Surrogate-model predictions

compound, space group, system, method, remark, result
Rh, -, "Se(Rh) diffusing via V(Rh), fcc", ML-estimated r2SCAN, -, long-range migration barrier 1.53 eV
polar orthorhombic HfO2, -, N on O's site next to Se on O's site, ML-predicted HSE06, -, binding energy in the neutral charge state 0.43 eV
diamond cubic Si, -, substitutional Pd on the Si site as a nearest neighbour of S at a site normally held by Si, estimated HSE06, -, binding energy associated with Pd_Si(-1) + S_Si(+1) → Pd_Si–S_Si(0) 1.72 eV
wurtzite AlN, -, Nb on Al's site next to interstitial Li, ML-estimated HSE06, shallow levels aren't counted, ε(+2/+1) referenced to the valence band edge 3.11 eV
α-Al2O3, -, Li on Al's site next to Se on O's site, ML-estimated HSE06, shallow levels aren't counted, -1/-2 ionization level above the VBM 3.26 eV
CuAu-I ordered InGaAs2, P-4m2, "P_In-Ni_i pair, an ordered alloy", ML-estimated HSE06, -, fixed-charge binding energy for P_In(0) + Ni_i(0) → P_In–Ni_i(0) 0.59 eV
Ga2O3, C2/m, "I migration by the vacancy mechanism, β-phase, on O's site, paired with a vacancy of O, charge +3", ML-r2SCAN, -, long-range migration barrier 2.43 eV
wurtzite GaN, -, B occupying one Ga site adjacent to the I-on-N substitution, ML-HSE06, -, equilibrium binding energy at the valence band's top 1.24 eV
"Hf0.5Zr0.5O2 in hafnia's polar orthorhombic form, with Hf and Zr in alternate (001) planes", -, La substituting for Zr paired with a K atom at an interstitial site, estimated HSE06, -, binding energy (positive if they attract) (Fermi level at the conduction band's bottom) 0.27 eV
bulk 2H-WS2, -, empty S lattice site with a single Ti atom replacing W as its nearest neighbour, ML-predicted HSE06, -, binding energy evaluated at mid-gap 0.22 eV
wurtzite ZnO, P63mc, La on Zn's site next to Li on Zn's site, surrogate HSE06, -, binding energy (attraction positive) for La_Zn(+1) + Li_Zn(-1) → La_Zn–Li_Zn(0) 0.64 eV
hexagonal La2O3, -, C on O's site next to F on O's site, ML-predicted HSE06, -, defect-pair binding energy for C_O(+2) + F_O(+1) → C_O–F_O(+3) -0.18 eV